Within ML-r2SCAN, Ga and Mg on each other's sites in MgGa2O4 (Fd-3m) (charge: 0) is found to have a formation energy of a close antisite pair of 0.55 eV.